Here we consider Li2YbLuF8, which has an ML-estimated thermal conductivity k of 3.72 W m⁻¹ K⁻¹.
Here we consider LiMg2AlGe2, which has an ML-estimated thermal conductivity k of 4.81 W m⁻¹ K⁻¹.
Here we consider Sm2Cs3I6Cl3, which has an ML-estimated thermal conductivity k of 0.426 W m⁻¹ K⁻¹.
Here we consider VIrSi, which has an ML-estimated thermal conductivity k of 32.1 W m⁻¹ K⁻¹.